Estimates for ideal, clean interfaces

estimated r2SCAN+rVV10 predicts that P-3m1 PtTe2(0001) on F-43m BAs(111)A (remark: this method failed a lab check: work of separation) has a work of separation W_sep of 0.45 J/m2.
estimated r2SCAN+rVV10 gives P-4m2 AlInAs2(001) [zincblende (100)] on top of F-43m CuI(100) a work of separation W_sep of 1.09 J/m2.
estimated r2SCAN+rVV10 predicts that P63/mmc Cr2AlC(0001) on top of P3121 Te(10-10) (remark: this method failed a lab check: work of separation) has a work of separation W_sep of 3.21 J/m2.
estimated r2SCAN+rVV10 gives Pm-3m SrHg(111) on top of Pm-3m SrTiO3(110) (remark: this method failed a lab check: work of separation) a work of separation W_sep of 1 J/m2.
estimated r2SCAN+rVV10 predicts that Pnnm NiSb2(101) on P-4m2 HgCdTe2(001) [zincblende (100)] (remark: this method failed a lab check: work of separation) has a work of separation W_sep of 0.48 J/m2.
estimated r2SCAN+rVV10 predicts that P21/m TaSe3(001) on Fm-3m HfO2(110) (remark: this method failed a lab check: work of separation) has a work of separation W_sep of 0.54 J/m2.
estimated r2SCAN+rVV10 predicts that Fm-3m GeTe(100) on top of P41212 SiO2(100) has a work of separation W_sep of 1.49 J/m2.
estimated r2SCAN+rVV10 gives Im-3m Ra(110) on top of Fm-3m Al(100) a work of separation W_sep of 1.25 J/m2.
estimated r2SCAN+rVV10 gives P63/mmc Al5C3N(0001) on top of Fm-3m Rb2Se(111) a work of separation W_sep of 0.25 J/m2.
estimated r2SCAN+rVV10 gives Fm-3m ThN(100) on Fm-3m ZrB12(110) a work of separation W_sep of 3.02 J/m2.
estimated r2SCAN+rVV10 gives I4/mcm Hf2Ge(101) on top of Pm-3m YMg(110) a work of separation W_sep of 2.35 J/m2.
estimated r2SCAN+rVV10 gives P42/mnm MoO2(101) on top of I4/mcm Mo2B(101) a work of separation W_sep of 3.45 J/m2.
estimated r2SCAN+rVV10 gives P63/mmc Ti3Al(10-10) on top of P63/mmc BN(0001) (remark: this method failed a lab check: work of separation) a work of separation W_sep of 0.67 J/m2.
estimated r2SCAN+rVV10 predicts that Pm-3m ScPt3(100) on Pnma FeB(210) has a work of separation W_sep of 4.1 J/m2.
estimated r2SCAN+rVV10 predicts that P-62m Pd2Si(10-10) on P-3m1 Ta2C(10-10) has a work of separation W_sep of 4.74 J/m2.
estimated r2SCAN+rVV10 predicts that I4/mmm TiAl3(001) on top of P4/nmm BaHCl(101) (remark: this method failed a lab check: work of separation) has a work of separation W_sep of 0.99 J/m2.
estimated r2SCAN+rVV10 gives P41212 SiO2(001) on top of P63mc CdS(11-20) a work of separation W_sep of 1.53 J/m2.
estimated r2SCAN+rVV10 gives Fm-3m InTe(100) on top of P21/c As2S3(010) (remark: this method failed a lab check: work of separation) a work of separation W_sep of 0.31 J/m2.
estimated r2SCAN+rVV10 predicts that Fm-3m Au(111) on Fm-3m K2SiF6(110) (remark: this method failed a lab check: work of separation) has a work of separation W_sep of 0.31 J/m2.
estimated r2SCAN+rVV10 predicts that Fm-3m LuN(100) on top of R-3m BaTiF6(10-10) has a work of separation W_sep of 0.77 J/m2.
estimated r2SCAN+rVV10 gives P42/n Nb3Si(110) on top of P3121 AlAsO4(01-12) (remark: this method failed a lab check: work of separation) a work of separation W_sep of 3.39 J/m2.
estimated r2SCAN+rVV10 gives P-6m2 MoP(10-11) on top of P63/mmc MnTe(10-12) (remark: this method failed a lab check: work of separation) a work of separation W_sep of 1.85 J/m2.
estimated r2SCAN+rVV10 gives Ni(001)/Ni2B(101) (CuAl2 type) (remark: this method has passed no lab check, and failed one on pairs that react) a work of separation W_sep of 4.69 J/m2.
estimated r2SCAN+rVV10 predicts that Fm-3m GdSb(100) on top of Fm-3m CaO(100) (remark: this method failed a lab check: work of separation) has a work of separation W_sep of 0.81 J/m2.